Calculated results with some random noise added

approximate hybrid DFT (HSE06) run on C (space group Fd-3m), Al_C-H_i pair finished: transition level ε(1-/0) measured from the VBM = 4.05 eV
approximate hybrid DFT (HSE06) run on α-quartz SiO2 (space group P3_221), C_O center finished: transition level ε(1-/0) measured from the VBM = 5.45 eV
approximate hybrid DFT (HSE06) run on rutile SnO2 (space group P42/mnm), Ga on Sn's site next to N on O's site (remark: Ga_Sn–N_O(+3) has rearranged away from the named sites) finished: transition level ε(1-/3+) measured from the VBM = 1.58 eV
approximate hybrid DFT (HSE06) run on ZnTe (space group F-43m), N on Te's site next to interstitial H (remark: the host may rearrange around N_Te–H_i(-2)) finished: transition level ε(2-/0) measured from the VBM = 1.98 eV
approximate hybrid DFT (HSE06) run on anatase TiO2, N_O-N_O pair (remark: a level of N_O–N_O may be missing) finished: transition level ε(2+/4+) measured from the VBM = 2.39 eV
approximate hybrid DFT (HSE06) run on β-Ga2O3 (space group C2/m), S on O's site next to interstitial Li finished: transition level ε(1+/3+) measured from the VBM = 1.59 eV
approximate hybrid DFT (HSE06) run on baddeleyite (ZrO2), N_O-Ti_Zr pair (remark: N_O–Ti_Zr(+5) may not be converged) finished: transition level ε(4+/5+) measured from the VBM = 1.11 eV
approximate hybrid DFT (HSE06) run on HfZrO4 (space group Pc), F_O-La_Hf pair, modeled as an ordered alloy finished: transition level ε(1-/0) measured from the VBM = 5.38 eV
approximate hybrid DFT (HSE06) run on θ-Al2O3 (space group C2/m), F on O's site next to interstitial H finished: transition level ε(2-/0) measured from the VBM = 6.47 eV
approximate hybrid DFT (HSE06) run on 4H-SiC (space group P6_3mc), As_Si-H_i pair finished: transition level ε(0/2+) measured from the VBM = 1.24 eV
approximate hybrid DFT (HSE06) run on wurtzite GaN, B_Ga-N_i pair finished: transition level ε(1-/0) measured from the VBM = 2.7 eV
approximate hybrid DFT (HSE06) run on hexagonal BN, B_N-N_B pair finished: transition level ε(2-/0) measured from the VBM = 3.23 eV